1. Ba2InSnP in P2_1/m, temperature: 300 K: ML-r2SCAN+rVV10 isotopically pure lattice thermal conductivity 1.6 W/m-K
2. Ca3PbS4 in C2/m, temperature: 300 K: ML-r2SCAN+rVV10 isotopically pure lattice thermal conductivity 3 W/m-K
3. K2Rb4Mn3Te2Se4 in Ibam: ML-r2SCAN+D4 Tr(κL)/3 of the isotopically pure material at room temperature (BTE, r2SCAN functional) 0.8 W/m-K
4. Pr2HfS5 in C2, at 300 K: ML-r2SCAN isotopically pure lattice thermal conductivity 2.2 W/m-K
5. NdFe3HO4 in Pnma: ML-r2SCAN Tr(κL)/3 of the isotopically pure material at room temperature (BTE, r2SCAN functional) 3 W/m-K
6. MgGa2N2 in R-3m: ML-r2SCAN Tr(κL)/3 of the isotopically pure material at room temperature (BTE, r2SCAN functional) 25 W/m-K
7. SrZnF4 in I41/a, at 300 K: ML-r2SCAN isotopically pure lattice thermal conductivity 1.7 W/m-K
8. MnHg3Te2S2 in Pmma, temperature: 300 K: ML-r2SCAN+rVV10 isotopically pure lattice thermal conductivity 0.4 W/m-K
9. Sr2ZrSi4O12 in R3m, temperature: 300 K: ML-r2SCAN isotopically pure lattice thermal conductivity 1.9 W/m-K
10. SiAsPS6 in P2_1, temperature: 300: ML-r2SCAN+rVV10 Tr(κL)/3 of the isotopically pure material at room temperature (BTE, r2SCAN functional) 1.7 W/m-K
11. CoSbF5 in P21/c, at 300 K: ML-r2SCAN isotopically pure lattice thermal conductivity 1.4 W/m-K
12. ordered Ba0.5Ca0.5Te in P4/mmm, temperature: 300 K: ML-r2SCAN+rVV10 isotopically pure lattice thermal conductivity 4 W/m-K